These calculated values have been blurred a little, so none is exact

Within approximate HSE06, mobile interstitial Ge carrying total charge +2 in Cu2O (cuprite) is found to have a long-range migration barrier (in all three dimensions) of 0.44 eV.
In migration by the interstitial mechanism in Al2O3 (C2/m) (θ-phase, charge +3) was studied in approximate HSE06 (remark: The r2SCAN search in the smaller supercell gave a path whose top lies 0.5 eV above this path's highest saddle in that same cell; In r2SCAN a form with the displaced host atom further from the guest, or the host further rearranged, lies up to 0.5 eV below the lowest compact form; The r2SCAN search in 100 sites also met a path whose top is at only about 0.8 eV), where its migration enthalpy (along [0 1 0]) equals 1.35 eV.
Within approximate HSE06, S on As moving with a neighbouring V_As in the 0 charge state in BAs (zinc-blende) (remark: In r2SCAN the search met a form with two or more host atoms on other elements' sites, 4.0 eV under the path's top; The program warned of excitonic_instability at the lowest form or on the highest hop, so an electronic state may not be the lowest; At the highest saddle the closed shell isn't the lowest electronic state) is found to have an energy barrier for diffusion (excluding formation) (in all three dimensions) of 6.9 eV.
Within approximate HSE06, the +1 state of Ag_i in zinc-blende GaP is found to have a migration barrier (in all three dimensions) of 0.05 eV.
Within approximate r2SCAN, the P interstitial in the -1 charge state in HfO2 (polar orthorhombic) is found to have a migration energy (along [1 0 0]) of 0.5 eV.
Within approximate r2SCAN, Ag interstitial in the +1 charge state in GeO2 (P3121) (α-quartz) is found to have a kinetic barrier to long-range diffusion (along [0 0 1]) of 0.07 eV.